Estimated by a model fitted to DFT

With surrogate HSE06 hybrid DFT, we obtain for P_{N}–Ta_{Si} in beta-Si3N4 an E_bind ((P_{N}–Ta_{Si})^{1-} from P_{N}^{0} + Ta_{Si}^{1-}, isolated defects minus complex) of 0.9 eV.

Calculations on C_{O}–In_{Zr} in monoclinic ZrO2 (P21/c) with surrogate HSE06 hybrid DFT (remark: shallow levels aren't counted) yield a (3+/2+) defect level above the top of the valence band of 2.98 eV.

Calculations on S_{C}–Co_{i} in 4H-SiC with surrogate HSE06 hybrid DFT yield an E_bind (neutral pair from neutral constituents, isolated defects minus complex) of 0.91 eV.

With ML-HSE06 hybrid DFT, we obtain for Ta_{Cu}–Zn_{Cu} in cuprite (Cu2O) an E_bind (neutral pair from neutral constituents, isolated defects minus complex) of 0.53 eV.

With ML-predicted HSE06 hybrid DFT, we obtain for Al_{Hf}–Ni_{Hf} in monoclinic HfO2 an E_bind (E_F at midgap, isolated defects minus complex) of -0.06 eV.

With estimated HSE06 hybrid DFT, we obtain for S on O's site next to interstitial Cu in wurtzite BeO (P63mc) an E_bind ((S_{O}–Cu_{i})^{2-} from S_{O}^{0} + Cu_{i}^{2-}, isolated defects minus complex) of 1.22 eV.

Calculations on Al_{Mo}–O_{S} in 2H-MoS2 with ML-HSE06 hybrid DFT yield an E_bind (neutral pair from neutral constituents, isolated defects minus complex) of 0.41 eV.

Calculations on I migration by the interstitial mechanism in TiO2 (P42/mnm) (rutile, charge -1) with estimated HSE06 hybrid DFT yield a migration barrier of 1.34 eV.

Calculations on La on Hf's site next to Mn on Hf's site in HfZrO4 (Pc) (an ordered alloy) with ML-estimated HSE06 hybrid DFT yield an E_bind ((La_{Hf}–Mn_{Hf})^{2-} from La_{Hf}^{1-} + Mn_{Hf}^{1-}, isolated defects minus complex) of 0.1 eV.

Calculations on V_{Al}–K_{i} in alpha-Al2O3 with ML-predicted HSE06 hybrid DFT (remark: shallow levels aren't counted) yield a (0/1-) defect level below the bottom of the conduction band of 6.62 eV.

Calculations on P migration by the vacancy mechanism in In2O3 (Ia-3) (bixbyite, on In's site, paired with a vacancy of In, charge -3) with ML-predicted r2SCAN meta-GGA yield a migration barrier of 2.43 eV.

With surrogate HSE06 hybrid DFT, we obtain for a substitutional arsenic dopant complexed with a substitutional vanadium dopant in Si (remark: shallow levels aren't counted) a (1+/0) defect level below the bottom of the conduction band of 0.69 eV.